Surrogate-model predictions

Pm-3m PdCu3(110)/P-31m Ta2N(10-10)
functional: ML-predicted r2SCAN+rVV10
work of separation: 3.57 J/m²

Fd-3m NdPt2(110) on Pm-3m CuAu3(110)
functional: ML-predicted r2SCAN+rVV10
work of separation: 3.24 J/m²

P2/c ScNbO4(010) on P63mc GaN(10-10)
functional: ML-predicted r2SCAN+rVV10
work of separation: 1.91 J/m²

Cmcm ScGe(010) on Cmcm Al2TiO5(010)
functional: ML-predicted r2SCAN+rVV10
remark: this method failed a lab check: work of separation
work of separation: 1.35 J/m²

Fm-3m ZrN(100) on Immm Nb3B4(001)
functional: ML-predicted r2SCAN+rVV10
work of separation: 5.35 J/m²

I4/mcm W2B(211)/P6_3/mmc Be(10-11)
functional: ML-predicted r2SCAN+rVV10
work of separation: 4.42 J/m²

P6/mmm LaGa2(10-12)/Fm-3m TaC(100)
functional: ML-predicted r2SCAN+rVV10
work of separation: 1.78 J/m²

P4/mmm FePd(001)/Pm-3m NbIr3(100)
functional: ML-predicted r2SCAN+rVV10
work of separation: 6.5 J/m²

I4/mmm NbPd3(101)/Fd-3m LiGa(111)
functional: ML-predicted r2SCAN+rVV10
work of separation: 2.65 J/m²

P4_132 Mo3Al2C(100)/Fm-3m Co2MnSn(100)
functional: ML-predicted r2SCAN+rVV10
work of separation: 4.91 J/m²

F-43m AlP(110)/R-3c LaAlO3(10-14)
functional: ML-predicted r2SCAN+rVV10
work of separation: 2.38 J/m²

P-6m2 TaN(10-10)/Cmcm InI(111)
functional: ML-predicted r2SCAN+rVV10
remark: this method failed a lab check: work of separation
work of separation: 0.42 J/m²